Machine-learning estimates, not calculations

A complex of a Cl_C substitution and a C atom at an interstitial site in cubic diamond (C) was studied in ML-estimated HSE06, where its complex binding energy, Cl_C(0) + C_i(-1) → Cl_C–C_i(-1) equals 6.47 eV.
A complex of interstitial Na and interstitial Si in silicon was studied in ML-predicted HSE06, where its binding energy (positive if they attract) (Na_i(+1) + Si_i(-1) → Na_i–Si_i(0)) equals 1.01 eV.